ML-r2SCAN predicts that the (11$\bar{2}$0) face of Ga$_2$ZnLi$_4$ [#160] has a γ$_{surf}$ of 0.85 J/m^2.

ML-HSE06 predicts that the (112) face of HfTb$_2$S$_5$ [#62] (from the bulk band edges) (remark: 4f levels left out) has an ionization energy of 6.00 eV.

ML-r2SCAN with HSE06's shift predicts that a-SiAlZrO$_x$ (Si:Al:Zr = 63:22:15) (remark: a learned potential made the glass; this method failed a lab check) has a predicted Tauc gap of 5.84 eV.

ML-r2SCAN gives Ga$_2$Ca$_4$Ge$_5$ [#10] an E$_{form}$ of -0.55 eV/atom.

ML-r2SCAN with HSE06 band edges predicts that In incorporated on the Pb sublattice ($\mathrm{In_{Pb}}$) in TiZr$_4$Pb$_5$O$_{15}$ [#8] (in the growth that favours it most) (remark: further charges may be stable) has a formation energy ΔE$_f$ with the Fermi level at the center of the bandgap of 0.87 eV.

ML-r2SCAN+rVV10 with HSE06 band edges gives a cubic KCl(100)/rhombohedral KErS$_2$(0001) stack, coincidence cell 2 (remark: 4f levels left out) a VBO (film − the substrate) of -3.15 eV.

ML-r2SCAN gives amorphous Ge oxynitride with 17% N (remark: a learned potential made the glass) a formation energy per atom of -1.80 eV/atom.

ML-r2SCAN+rVV10 with HSE06 band edges predicts that a rhombohedral LaAlO$_3$(01$\bar{1}$2)/olivine-type Ca$_2$GeO$_4$(010) stack has a VBO (film − the substrate) of 1.34 eV.

ML-HSEsol gives Hg$_8$PbAg$_{16}$Si$_7$Se$_{24}$S$_8$ [#8] a predicted E$_g$ of 0.94 eV.

ML-r2SCAN predicts that a neutral Ta vacancy in Ta2Al [I4/mcm] (Ta-rich) has a defect formation enthalpy ΔH$_f$ of 3.65 eV.

ML-r2SCAN gives AlGaCdS$_4$ [#82] (at 300 K) a κ$_L$ (isotopically pure) of 7.4 W m-1 K-1.

an ML model of the study of a defect (r2SCAN, against HSE06's band edges) predicts that the H interstitial ($\mathrm{H_{i}}$) in KP [#19] (remark: further charges may be stable) has a defect formation energy for a midgap Fermi level, minimized over the allowed atomic chemical potentials of 1.37 eV.

ML-r2SCAN predicts that NaAl$_4$Sb$_{12}$Os$_4$ [#204] has an E$_{form}$ of -0.10 eV/atom.

ML-r2SCAN+rVV10 predicts that a-Ni–Si–B–N (42 at.% Ni, 25 at.% Si, 14 at.% B and 19 at.% N, 3.048 g/cm3) (remark: a learned potential made the glass) has an E-modulus of 265 GPa.

ML-HSE06+D3 predicts that NbON [P21/c] has a predicted E$_g$ of 2.74 eV.

ML-r2SCAN+rVV10 gives paired Th-on-Ta and Ta-on-Th antisites in Ta$_4$ThS$_8$ [#194] (charge: 0) an energy cost of swapping two nearby atoms of 4.27 eV.